Machine-learning estimates, not calculations

- monoclinic hafnia (P2₁/c), interstitial manganese (Mnᵢ) diffusion, q=+1: surrogate r²SCAN migration barrier 3.04 eV
- monoclinic zirconium dioxide (P2₁/c), interstitial chromium (Crᵢ) diffusion, q=+6: ML-estimated r²SCAN migration barrier 2.05 eV
- cuprite copper(I) oxide (Pn-3m), interstitial zirconium (Zrᵢ) diffusion, q=+4: surrogate r²SCAN migration barrier 1 eV
- β-gallium(III) oxide (C2/m), interstitial tungsten (Wᵢ) diffusion, q=+2: ML-predicted r²SCAN migration barrier 1.38 eV
- diamond-cubic silicon (Fd-3m), diffusion of silicon-site cadmium via silicon vacancies, q=-2: surrogate HSE migration barrier 2.09 eV
- wurtzite aluminum nitride (P6₃mc), diffusion of nitrogen-site arsenic via nitrogen vacancies, q=-1: ML-r²SCAN migration barrier 4.9 eV
- CdTe (F-43m), Pt migration by the interstitial mechanism, zinc-blende, charge +2: ML-predicted r²SCAN migration barrier 0.81 eV
- 3C-silicon carbide (F-43m), diffusion of carbon-site lutetium via carbon vacancies, q=+3: estimated HSE migration barrier 5.91 eV